Approximate values from a learned model for materials that may not exist

Q: What does ML-DFT-r2SCAN give for BiAlN2 (I-42d) (at a temperature of 300 K)?
A: The median group velocity v_g of the heat carriers is 2.34 km/s.

Q: What does ML-DFT-r2SCAN give for MgZr3O4F6 (Fm-3m) (at a temperature of 300 K)?
A: The median group velocity v_g of the heat carriers is 3.65 km/s.